# Surrogate-model predictions for possibly hypothetical materials (not calculations)

At the ML-DFT-r2SCAN level, HfCrSi (Pnma) shows a D(EF) with spin-orbit interaction of 0.512 per eV per atom. According to ML-DFT-r2SCAN, SrPt5 (C2/m) has a D(EF) with spin-orbit interaction of 0.547 per eV per atom. According to ML-DFT-r2SCAN, RuIr2Ga4 (I4/mmm) has a D(EF) with spin-orbit interaction of 0.326 per eV per atom. According to ML-DFT-r2SCAN, TcPd3Pt4 (C2/m) has a D(EF) with spin-orbit interaction of 1.09 per eV per atom. At the ML-DFT-r2SCAN level, Sc5Au2In4 (Pbam) shows a D(EF) with spin-orbit interaction of 0.512 per eV per atom. At the ML-DFT-r2SCAN level, Hf7Rh2B10 (Cmmm) shows a D(EF) with spin-orbit interaction of 0.257 per eV per atom. According to ML-DFT-r2SCAN, YAuZn3 (Cmcm) has a D(EF) with spin-orbit interaction of 0.486 per eV per atom. According to ML-r²SCAN+rVV10, Ca5Bi3 (P6_3/mcm) has a D(EF) with spin-orbit interaction of 0.072 per eV per atom. At the ML-DFT-r2SCAN level, Ge3Ag2Ta (P4/mmm) shows a D(EF) with spin-orbit interaction of 0.335 per eV per atom. According to ML-DFT-r2SCAN, Pt3Zn2Ga (P-3m1) has a D(EF) with spin-orbit interaction of 0.414 per eV per atom. According to ML-DFT-r2SCAN, Ca12MnZnAu6 (P2_1/m) has a D(EF) with spin-orbit interaction of 0.586 per eV per atom. According to ML-r²SCAN+rVV10, La2IrS (P2_1/m) has a D(EF) with spin-orbit interaction of 0.590 per eV per atom.